{"compound": "Ba3Mn2O12Re2", "space_group": "Pn-3m", "method": "ML-HSE", "largest atomic magnetic moment [μB]": 4.3}
{"compound": "Hf25Al4.3Ta4O66.6 glass", "method": "ML-r2SCAN+rVV10", "remark": "a learned potential made the glass", "mean nearest-neighbour bond distance [angstrom]": 2.064}